Estimates, from a fitted model

Columns: ML-estimated linear coefficient of thermal expansion [10⁻⁶ K⁻¹]; ML-estimated Debye temperature θ_D [K]
Zr3S0.89Se0.4 is 10 310
Nd2ReS5 is 11 300
YbZnO3 is 9 410
CdAs2O4 is 14 250
Ca3Fe2HgGe3O13 is 7.8 440
Y2WO5 is 7.8 460
Sr6Ta5La3Dy2O26 is 10 390
NaNb0.3Ta0.7O3 is 10 480
orthorhombic Rh2SO6 [Pca21, No. 29] is 7.9 420
Ni2SiSe4 is 15 260
Na2Fe2NiSb2O8 is 14 430
Zr4CrIn5 is 12 290
TbBe13 is 9 900
Nb7Fe4Ge8 is 10 440
IHf is 17 160
NaTbO2 is 14 430
F is 44 160
Zn2.83Pd3.6Co0.4 is 16 300
NiEuO2 is 12 370
Al6Hf8Ir is 9 310
Rb2TeNi2O6 is 20 300
Ba0.22Ca0.78MoO4 [I41/a] is 13 370
Zn0.1Hg0.9S2 is 14 190
AlInSe2 is 15 210
CeBi2Pd is 16 170
orthorhombic RbSnVS5 [Pna21, No. 33] is 20 210
CaGeH6 is 18 420
KNiO4V is 15 400
orthorhombic HCaGaO3 [Pbca, No. 61] is 10 420
Zr3SiC2 is 7.8 600
NaCoS2 [R-3m] is 14 390
cubic Ho2MnO4 [Fd-3m, No. 227] is 7.2 400